Estimated by a model fitted to DFT

{"compound": "orthorhombic BiVO4(010)/BaZnO2(10-10)", "method": "surrogate r2SCAN+rVV10", "interfacial work of separation [J/m^2]": 0.95}
{"compound": "ZrRu(100)/SrO2(001)", "method": "surrogate r2SCAN+rVV10", "remark": "this method failed a lab check: work of separation", "interfacial work of separation [J/m^2]": 7.46}
{"compound": "Mg3Nb6O11(11-20)/CaCN2(01-12)", "method": "surrogate r2SCAN+rVV10", "interfacial work of separation [J/m^2]": 1.01}
{"compound": "TaO2(100)/TiS3(001)", "method": "surrogate r2SCAN+rVV10", "remark": "this method failed a lab check: work of separation", "interfacial work of separation [J/m^2]": 0.26}
{"compound": "FePt(101)/Ti3AlC(100)", "method": "surrogate r2SCAN+rVV10", "interfacial work of separation [J/m^2]": 3.69}
{"compound": "Ru(0001) on Li2CO3(001) (zabuyelite structure)", "method": "surrogate r2SCAN+rVV10", "remark": "this method failed a lab check: a work of adhesion's change between two substrates", "interfacial work of separation [J/m^2]": 0.46}
{"compound": "ZrTe3(001)/ThRh3(111)", "method": "surrogate r2SCAN+rVV10", "interfacial work of separation [J/m^2]": 1.79}
{"compound": "Nb(110)/scheelite-structured HfGeO4(112)", "method": "surrogate r2SCAN+rVV10", "remark": "this method failed a lab check: a work of adhesion's change between two substrates", "interfacial work of separation [J/m^2]": 3.09}
{"compound": "Fm-3m Au(100) on F-43m InP(100)", "method": "surrogate r2SCAN+rVV10", "remark": "this method failed a lab check: work of separation", "interfacial work of separation [J/m^2]": 2.11}
{"compound": "Ti2InN(0001)/Y5Si3(0001)", "method": "surrogate r2SCAN+rVV10", "interfacial work of separation [J/m^2]": 3.13}
{"compound": "FeAl3Si2(110)/V2B3(010)", "method": "surrogate r2SCAN+rVV10", "interfacial work of separation [J/m^2]": 3.86}
{"compound": "TaGe2(10-11)/TlSbTe2(11-20)", "method": "surrogate r2SCAN+rVV10", "remark": "this method failed a lab check: work of separation", "interfacial work of separation [J/m^2]": 1.05}